Formula; Symmetry; Case; Theory; Remark; Result
GdB2/SiGe (110); -; -; ML-r2SCAN with HSE06 band edges; "this method failed a lab check; 4f levels left out"; electron injection barrier 0.67 eV
KSiSb; #216; temperature: 300; ML-r2SCAN; -; lattice contribution to the thermal conductivity at 300 K (directional average, single isotope per element, r2SCAN + BTE) 1.12 W/m·K
CrRu; #51; -; ML-r2SCAN, quasi-harmonic to first order; -; αV/3 at 300 K (r2SCAN) 8.7 10⁻⁶/K
Sr3Y2O6; #139; O_{i} center, in the growth limit that most favours this defect; ML-r2SCAN with HSE06 band edges; further charges may be stable; formation energy ΔEf with the Fermi level at the center of the bandgap -0.49 eV
Hf3Zn6ReCl27; #12; -; ML-r2SCAN+rVV10; -; me* 17.2 m0
2L-TaCo2Se3; -; -; ML-r2SCAN+rVV10; this method failed a lab check; work of adhesion (Wad) 0.328 J m-2
monoclinic Ag2SiS3 (001)/β-ZrMo2O8 (001); -; -; ML-r2SCAN+rVV10 with HSE06 band edges; -; valence-band edge of Ag2SiS3 above that of ZrMo2O8 3.01 eV
SrTm2Se4; #62; Vac_{Se}[0] center, under selenium-rich conditions; ML-r2SCAN+rVV10; -; E_f 4.66 eV
a-C43H20N9Nb28 (ρ = 2.309 g/cm³); -; -; ML-r2SCAN+rVV10; a learned potential made the glass; formation energy -0.11 eV per atom
a-Hf0.87Si0.13O2; -; -; ML-r2SCAN+rVV10; a learned potential made the glass; formation energy -3.63 eV per atom
PtSiSb2; P31; (11-20) surface; ML-r2SCAN; -; vacuum work function 4.68 eV
TaV2/4H-SiC (000-1); -; -; ML-r2SCAN; -; energy per unit interface area 0.79 J m-2